Machine-learning estimates, not calculations

Q: What does ML-HSE06 give for Mg occupying one Hf site as a nearest neighbour of Mn at a site normally held by Hf in baddeleyite-type HfO2?
A: The complex binding energy for total charge -4 is -0.76 eV.

Task: estimate the surrogate HSE06 result for the Sr_Al-Y_Al complex in α-Al2O3 (remark: shallow levels aren't counted).
Answer: transition level above valence band (+1/0) 0.8 eV

Q: What does estimated r2SCAN give for S on interstitial sites in the +2 charge state in diamond?
A: The kinetic barrier to long-range diffusion is 4 eV.

Task: estimate the ML-predicted HSE06 result for substitutional Li on the Ga sublattice paired with Sr replacing a Ga atom in β-Ga2O3 (space group C2/m).
Answer: equilibrium binding energy at mid-gap 0.07 eV

Task: estimate the ML-estimated HSE06 result for the nearest-neighbour configuration of the Sn-on-La substitution and substitutional K on the Al site in rhombohedral LaAlO3.
Answer: binding energy of the pair in charge state -3 0.21 eV

Q: What does estimated HSE06 give for the Ca-on-Zr substitution as a nearest neighbour of Ta on the Zr sublattice in HfZrO4 (space group Pc) (an ordered alloy)?
A: The binding energy associated with Ca_Zr(-2) + Ta_Zr(+1) → Ca_Zr–Ta_Zr(-1) is 0.42 eV.

Task: estimate the estimated HSE06 result for Si in place of one Hf atom beside C in place of one O atom in hafnon, HfSiO4.
Answer: binding energy at E_F = the valence band's top 1.39 eV

Task: estimate the ML-HSE06 result for B on Mo's site next to interstitial O in molybdenite (MoS2) (space group P63/mmc).
Answer: equilibrium binding energy at the conduction band's bottom 0.28 eV